Surrogate-model predictions

HfO2, +2 state of C_int, polar orthorhombic
functional: estimated HSE06
kinetic barrier to long-range diffusion: 1.2 eV

alpha-Al2O3, Fe on Al's site next to Si on Al's site
functional: ML-predicted HSE06
remark: shallow levels aren't counted
0/-1 level below the conduction band minimum: 1.13 eV

4H-SiC, C on Si's site next to Re on C's site
functional: estimated HSE06
remark: shallow levels aren't counted
+1/0 thermodynamic level (from VBM): 2.41 eV

monoclinic ZrO2 (P21/c), nearest-neighbour pair of the N interstitial and one Hf atom in place of a host Zr atom
functional: surrogate HSE06
remark: shallow levels aren't counted
location of ε(+1/-1) above the valence band edge: 2.54 eV